Rough figures, taken from calculations and perturbed at random.

The predicted lowest energy found at a separation of 4.03 Å relative to the nearest-neighbor pair (charge state +1) for a pair made of an O vacancy and Zn at the In position in bixbyite In2O3 (Ia-3, no. 206), using approximate r²SCAN, is about 0.86 eV.
Estimated segregation energy from bulk AlAs for AlAs on GaAs(001) with H incorporated interstitially at the interface (impurity sheet density 1.56×10¹⁴ cm⁻²) (remark: a nearly equal site gives another shift) (approximate HSE06): about 0.1 eV.
With the approximate r²SCAN functional, the segregation energy from bulk Si0.5Ge0.5 for H in an interfacial interstitial site of the Si0.5Ge0.5/Si(001) heterostructure (impurity sheet density 1.69×10¹⁴ cm⁻²) (remark: the alloy is an ordered stand-in) works out to about -0.12 eV.
For a system consisting of Mn migration by the interstitial mechanism in SnO (P4/nmm, tetragonal, charge +2, unpaired electrons: 5), the approximate r²SCAN upper limit on E_mig for 3D diffusion is about 1.04 eV.
At the approximate r²SCAN level, the energy change on moving the impurity from the main interface site to the Ga site in the bulk of Al0.25Ga0.75N for Mn in place of Al or Ga at the interface of Al0.25Ga0.75N on GaN(0001) (2.85×10¹⁴ per cm²) is about 0.05 eV.
At the approximate r²SCAN level, the shift in band alignment of Al0.5Ga0.5As with respect to GaAs for Al- or Ga-site Sc at the Al0.5Ga0.5As-on-GaAs(001) interface (impurity sheet density 1.56×10¹⁴ cm⁻²) is about 0.02 eV.
Our approximate r2SCAN+rVV10 with HSE06 band edges estimate of the Ec − EF at the interface for a film of BaNb7O9(001) on RuAs2(101) (remark: this method failed a lab check: a barrier's change between two metals on one substrate) is 0.21 eV.
If you need the valence band lineup (film measured from the substrate) for a Te2SO7(010)/CdZnTe2(001) [zincblende (100)] stack, approximate r2SCAN+rVV10 with HSE06 band edges gives -4.40 eV.
In the approximate PBE0 description of a pair made of interstitial H and Ga at the Ge position in tetragonal GeO2, the binding energy of the complex for Ga(Ge)^{-} + H(i)^{+} -> (Ga(Ge)-H(i))^{0} (positive means attraction) is 0.45 eV.
The approximate r²SCAN migration barrier for 3D percolation for diffusion of the F(O)-V(O) complex in rock-salt MgO (triply positive) (remark: The guest and the vacancy have formal charges of one sign, so they may repel, and be kept together only by the definition) is 1.61 eV.
For Au on Si's site next to interstitial Mn in diamond cubic Si (Fd-3m), approximate HSE06 gives the binding energy of the complex for Au(Si)^{-} + Mn(i)^{0} -> (Au(Si)-Mn(i))^{-} (positive means attraction) as about 1.7 eV.
With the approximate r2SCAN+rVV10 functional, the separation work for Ti5Si4(001) on PbSe(100) (remark: this method failed a lab check: work of separation) works out to about 1.96 J m⁻².
